Estimated by a model fitted to DFT

monoclinic HfO2, pair made of an interstitial Li atom and an interstitial Ni atom by surrogate HSE06 (remark: shallow levels aren't counted) -> (+1/0) donor level above the valence band 5.01 eV